Machine-learning estimates, not calculations

hexagonal RhTe(10-11)/orthorhombic PtSi(100) interface by ML-r²SCAN+rVV10 => work of separation 2.5 J/m²
cubic LaPd3(111)/cubic SmRh(111) interface by ML-r²SCAN+rVV10 => work of separation 2.7 J/m²
hexagonal Zr5Al3C(10-10)/cubic NbO(100) interface by ML-r²SCAN+rVV10 => work of separation 3.3 J/m²
Fm-3m Ag(111) on R-3m GeSb2Te4(0001) by ML-r²SCAN+rVV10 (remark: this method failed a lab check: work of separation) => work of separation 0.8 J/m²
I4/mcm Ta2B(101) on Pnma Ir3Si4(100) by ML-r²SCAN+rVV10 => work of separation 5.1 J/m²
RuAl(110)–C-terminated antiperovskite-structured Ti3AlC(111) interface by ML-r²SCAN+rVV10 (remark: this method has passed no lab check, and failed one on pairs that react) => work of separation 4.6 J/m²
hexagonal V2AlC(0001)/cubic LaNi2(100) interface by ML-r²SCAN+rVV10 => work of separation 3.7 J/m²
cubic Ir2P(100)/orthorhombic ZrGe2(010) interface by ML-r²SCAN+rVV10 => work of separation 5.7 J/m²
CuAu(101)–FeB-structured TiB(210) interface by ML-r²SCAN+rVV10 (remark: this method has passed no lab check, and failed one on pairs that react) => work of separation 3.3 J/m²
P63/mmc AuSn(0001) on Cmcm Hf3AlN(001) by ML-r²SCAN+rVV10 => work of separation 3 J/m²
hexagonal NiAs(10-10)/cubic ZrO2(110) interface by ML-r²SCAN+rVV10 (remark: this method failed a lab check: work of separation) => work of separation 1 J/m²
hexagonal NbSe2(0001)/cubic NaBr(110) interface by ML-r²SCAN+rVV10 (remark: this method failed a lab check: work of separation) => work of separation 0.2 J/m²
tetragonal In(110)/monoclinic TaSb2(10-1) interface by ML-r²SCAN+rVV10 => work of separation 1.2 J/m²
P63/mmc Cd(0001) on Cmcm SrSn(111) by ML-r²SCAN+rVV10 => work of separation 1 J/m²
monoclinic InGa3N4(010) [wurtzite (11-20)]/orthorhombic CaSnO3(010) interface by ML-r²SCAN+rVV10 => work of separation 2.9 J/m²
hexagonal WC(10-10)/cubic Rb2S(111) interface by ML-r²SCAN+rVV10 (remark: this method failed a lab check: work of separation) => work of separation 0.7 J/m²